amorphous Te56As27Ge17 by ML-r2SCAN meta-GGA (remark: a learned potential made the glass) → low-frequency dielectric constant 22.2
rhombohedral Ba1 Li4 P2 [#166], interstitial barium (Ba_i), at the defect's most favorable μ limit by ML-r2SCAN with HSE06 band edges (remark: further charges may be stable) → defect formation enthalpy with the Fermi energy at midgap 2.33 eV
Ba0.5Pb0.5Zr0.5Sn0.5O3/Ba0.5Pb0.5SnO3 heterostructure on PbHf0.5Sn0.5O3(001) by an ML model of a dielectric-dependent hybrid + spin-orbit coupling (remark: this method failed a lab check) → valence band lineup (first layer measured from the second layer) 0.36 eV
orthorhombic La4 Rh3 Te1 [#65] by ML-GGA-PBEsol → shear modulus μ 21.9 GPa
amorphous B2O3-HfO2-TiO2 (29.9 mol% B2O3 and 18.2 mol% TiO2, balance HfO2) by ML-r2SCAN meta-GGA (remark: a learned potential made the glass) → low-frequency dielectric constant 11.7
trigonal ordered CaSe0.5S0.5 [#156] by ML-r2SCAN+rVV10 → m_h* 1.01 m_e
hexagonal Co2 Fe3 Y1(21-31) surface [#191] by an ML model of the study of adsorption in HSE06+D4 (starting from r2SCAN's structures) → energy change on oxygen adsorption using the HSE06 hybrid functional with Grimme's D4 dispersion -2.05 eV
W3BeC3 [Cmcm], (114) surface by ML-r2SCAN meta-GGA → vacuum work function 4.37 eV